ZnGeAsP in Cc by ML-r²SCAN => hole mass 0.3 m_e